ML-r²SCAN+rVV10 predicts that monolayer Sb2Te3 on Pb(100) has a unrelaxed work of separation of 0.40 J/m².

ML-r²SCAN+rVV10 predicts that monolayer WSSe (S side down) on Ti2CCl2 has a unrelaxed work of separation of 0.29 J/m².

ML-r²SCAN+rVV10 gives ZrSe₂ monolayer contacted by AuIn₂(111) a unrelaxed work of separation of 0.57 J/m².

ML-r²SCAN+rVV10 predicts that monolayer HfSe2 on Ir(111) has a unrelaxed work of separation of 1.15 J/m².

ML-r²SCAN+rVV10 gives PdS₂ monolayer contacted by PtTe₂ a unrelaxed work of separation of 0.29 J/m².

ML-r²SCAN+rVV10 predicts that GeSe monolayer contacted by Pt(111) has a unrelaxed work of separation of 2.17 J/m².

ML-r²SCAN+rVV10 gives MoTe₂ monolayer contacted by Pb(100) a unrelaxed work of separation of 0.38 J/m².

ML-r²SCAN+rVV10 gives arsenene monolayer contacted by Bi(0001) a unrelaxed work of separation of 0.30 J/m².

ML-r²SCAN+rVV10 gives monolayer antimonene on Pd(111) a unrelaxed work of separation of 2.09 J/m².

ML-r²SCAN+rVV10 predicts that monolayer GeS on HfSiS has a unrelaxed work of separation of 0.32 J/m².

ML-r²SCAN+rVV10 gives MoSSe monolayer (S side down) contacted by Au(100) a unrelaxed work of separation of 0.76 J/m².

ML-r²SCAN+rVV10 predicts that PtSe₂ monolayer contacted by RhTe₂ has a unrelaxed work of separation of 0.38 J/m².

ML-r²SCAN+rVV10 gives h-BN monolayer contacted by ZrSiS a unrelaxed work of separation of 0.28 J/m².

ML-r²SCAN+rVV10 gives PbI₂ monolayer contacted by ZrSiTe a unrelaxed work of separation of 0.19 J/m².

ML-r²SCAN+rVV10 predicts that WS₂ monolayer contacted by VS₂ has a unrelaxed work of separation of 0.32 J/m².

ML-r²SCAN+rVV10 gives MoSe₂ monolayer contacted by IrO₂(110) a unrelaxed work of separation of 0.51 J/m².

ML-r²SCAN+rVV10 gives arsenene monolayer contacted by Zn(101̄0) a unrelaxed work of separation of 0.41 J/m².

ML-r²SCAN+rVV10 gives GeSe monolayer contacted by Cu₃Au(111) a unrelaxed work of separation of 1.06 J/m².

ML-r²SCAN+rVV10 gives monolayer ZrSe3 on NbS2 a unrelaxed work of separation of 0.33 J/m².

ML-r²SCAN+rVV10 predicts that α-In₂Se₃ monolayer (tetrahedral In down) contacted by RuO₂(110) has a unrelaxed work of separation of 0.40 J/m².

ML-r²SCAN+rVV10 gives PdS₂ monolayer contacted by Mg(0001) a unrelaxed work of separation of 2.98 J/m².

ML-r²SCAN+rVV10 gives MoSSe monolayer (S side down) contacted by Al(111) a unrelaxed work of separation of 0.47 J/m².

ML-r²SCAN+rVV10 gives α-In₂Se₃ monolayer (tetrahedral In down) contacted by Mg(0001) a unrelaxed work of separation of 1.00 J/m².

ML-r²SCAN+rVV10 gives Sb₂Te₃ monolayer contacted by ZrSiTe a unrelaxed work of separation of 0.28 J/m².